Task: estimate the ML-r2SCAN result for V3Pt deposited on a-HfO2 (remark: a learned potential made the glass; this method failed a lab check).
Answer: metal gate effective work function 3.96 eV